{"formula": "TlLaW2O8 (thallium lanthanum tungsten oxide)", "sg": "C2/c", "case": "V_O", "xc": "ML-HSE06", "remark": "further charges may be stable", "E(+/0) - E_VBM [eV]": 3.15}
{"formula": "SrCaCu2As2 (strontium calcium copper arsenide)", "sg": "Imm2", "xc": "ML-r2SCAN", "ΔEf [eV per atom]": -0.88}